ML estimates.

We ran ML-DFT-r2SCAN on NaV2SbO8 (No. 62) and found that its bulk modulus B is 44 GPa.
We ran ML-r2SCAN with hybrid band edges, after melting in r2SCAN on amorphous GeZrO4 on InGaAs2 (remark: this method failed a lab check) and found that its electron injection barrier is 2.4 eV.
We ran ML-DFT-r2SCAN on Ta66Ga18B13Al3 metallic glass (remark: a learned potential made the glass) and found that its gravimetric density is 13.9 g cm⁻³.
When KCrSe2 (No. 82) (temperature: 300) is calculated with ML-r2SCAN+rVV10, the isotropic average of the lattice thermal conductivity tensor at room temperature without isotopic disorder (phonon Boltzmann equation, r2SCAN meta-GGA) is 1.5 W/mK.
When Be3Zr on amorphous SiO2 is calculated with ML-DFT-r2SCAN (remark: a learned potential made the glass), the W_sep (unrelaxed) is 2.6 J m⁻².
When Nb7Ge (No. 12) is calculated with ML-DFT-r2SCAN, the plasma frequency ω_p is 3.5 eV.
We ran ML-r2SCAN+rVV10 on AgCu2PdCl8 (P2/m) and found that its estimated E_gap is 0.0 eV.
We ran ML-RPBE on a (001)-oriented surface of Tb(IO3)3 (No. 14) and found that its *HCOO adsorption energy ΔE from RPBE is 0.3 eV.